At the ML-r²SCAN+rVV10 level, amorphous 75.8HfO₂-9.9Sc₂O₃-14.3SiO₂ (mol%) (remark: a learned potential made the glass) shows an E-modulus of 136 GPa.
At the ML-DFT-r2SCAN level, largely disordered SiW on top of HfO₂, interfacial oxygen 7 nm⁻² (remark: a learned potential made the glass; this method failed a lab check) shows an effective gate work function φm,eff of 4.2 eV.
According to ML-r²SCAN+rVV10, monolayer HfS2 on Mg(10-10) has an unrelaxed work of separation W_sep of 0.8 J m⁻².
According to ML-DFT-r2SCAN, CaY2Se2S2 (P2/m) has an enthalpy of formation of -2.3 eV/atom.